Estimated by a model fitted to DFT

Au (100)/Nb$_3$Al$_2$C (100) interface; ML-predicted r2SCAN+rVV10; work of separation 3.35 J/m²
NdOBr (001)/Sr$_2$TiO$_4$ (001) interface; ML-predicted r2SCAN+rVV10; work of separation 0.34 J/m²
Dy (10$\bar{1}$0)/K$_2$Se (111) interface; ML-predicted r2SCAN+rVV10 (remark: this method failed a lab check: work of separation); work of separation 0.54 J/m²
Pnma HfSi(001) on P42/nmc Nb4O5(201); ML-predicted r2SCAN+rVV10; work of separation 2.1 J/m²
LaPt$_2$ (111)/Co$_2$FeAl (110) interface; ML-predicted r2SCAN+rVV10; work of separation 2.83 J/m²
TaC (100)/RbN$_3$ (101) interface; ML-predicted r2SCAN+rVV10 (remark: this method failed a lab check: work of separation); work of separation 0.65 J/m²
CuZn (110) on a Ti$_2$N (101) substrate; ML-predicted r2SCAN+rVV10 (remark: this method has passed no lab check, and failed one on pairs that react); work of separation 2.7 J/m²
Mo (110)/NdMg$_2$ (110) interface; ML-predicted r2SCAN+rVV10; work of separation 2.91 J/m²
P3221 SiO2(10-11) on Fm-3m PbF2(110); ML-predicted r2SCAN+rVV10; work of separation 1.59 J/m²
TbHg (100)/NbRu (101) interface; ML-predicted r2SCAN+rVV10; work of separation 3.23 J/m²
CaAg (111)/AgAlTe$_2$ (110) interface; ML-predicted r2SCAN+rVV10 (remark: this method failed a lab check: work of separation); work of separation 1.13 J/m²
AlInN$_2$ (100) [wurtzite (11-20)]/InN (10$\bar{1}$0) interface; ML-predicted r2SCAN+rVV10; work of separation 2.05 J/m²
Ag (111) on a RhSi (001) substrate; ML-predicted r2SCAN+rVV10 (remark: this method has passed no lab check, and failed one on pairs that react); work of separation 2.12 J/m²
P-3m1 Ta2C(01-11) on P63/mmc AgAlO2(10-10); ML-predicted r2SCAN+rVV10 (remark: this method failed a lab check: work of separation); work of separation 1.98 J/m²
P21/c MoO2(010) on P-1 CaGe2O5(010); ML-predicted r2SCAN+rVV10 (remark: this method failed a lab check: work of separation); work of separation 1.27 J/m²
NiAl (110) on an AlF$_3$ (01$\bar{1}$2) substrate; ML-predicted r2SCAN+rVV10 (remark: this method failed a lab check: a work of adhesion's change between two substrates); work of separation 0.39 J/m²
RuSi (100)/CaO (100) interface; ML-predicted r2SCAN+rVV10; work of separation 1.47 J/m²
CoPt (001)/Ca$_3$Ti$_2$O$_7$ (100) interface; ML-predicted r2SCAN+rVV10 (remark: this method failed a lab check: work of separation); work of separation 1.09 J/m²
TiTe$_2$ (0001)/tetragonal MoO$_2$ (100) interface; ML-predicted r2SCAN+rVV10; work of separation 0.34 J/m²
TaC (100)/As$_2$Te$_3$ (001) interface; ML-predicted r2SCAN+rVV10 (remark: this method failed a lab check: work of separation); work of separation 0.94 J/m²
I4/mmm Pt2Si(112) on I4/m Ti5Se4(100); ML-predicted r2SCAN+rVV10; work of separation 1.21 J/m²
ScB$_{12}$ (110)/VH$_2$ (111) interface; ML-predicted r2SCAN+rVV10; work of separation 2.78 J/m²
TaB$_2$ (10$\bar{1}$1)/ZrIr$_3$ (100) interface; ML-predicted r2SCAN+rVV10; work of separation 5.17 J/m²
TaSb$_2$ (20$\bar{1}$)/LaMg$_3$ (100) interface; ML-predicted r2SCAN+rVV10; work of separation 2.12 J/m²
P63/mmc AuSn(0001) on P-3m1 HfS2(0001); ML-predicted r2SCAN+rVV10 (remark: this method failed a lab check: work of separation); work of separation 0.54 J/m²
TaP (001)/YNi$_2$ (100) interface; ML-predicted r2SCAN+rVV10; work of separation 3.91 J/m²
I4/mmm NbGa3(101) on P63/mmc Co(0001); ML-predicted r2SCAN+rVV10; work of separation 3.37 J/m²
LiBr (110)/CdCl$_2$ (0001) interface; ML-predicted r2SCAN+rVV10; work of separation 0.16 J/m²
Sb (01$\bar{1}$5)/Bi$_2$Te$_2$Se (0001) interface; ML-predicted r2SCAN+rVV10 (remark: this method failed a lab check: work of separation); work of separation 0.24 J/m²
In (110)/Ni (111) interface; ML-predicted r2SCAN+rVV10; work of separation 2.57 J/m²
WC (10$\bar{1}$0)/FeP$_2$ (001) interface; ML-predicted r2SCAN+rVV10 (remark: this method failed a lab check: work of separation); work of separation 3.53 J/m²
NdMg$_2$ (111)/MgAu (111) interface; ML-predicted r2SCAN+rVV10; work of separation 2.24 J/m²